orthorhombic Ca₂BSeS₂ (space group Pnn2) by ML-HSE06 -> ion-clamped dielectric constant 4.8
CaZnSO (space group Fm-3m) by ML-HSE06 -> ion-clamped dielectric constant 4.7
orthorhombic FeGeF₄ (space group Pmn2₁) by ML-HSE06 -> ion-clamped dielectric constant 2.6
tetragonal Ag₂Hg₂GeP₆ (space group P4₁22) by ML-r2SCAN -> ion-clamped dielectric constant 15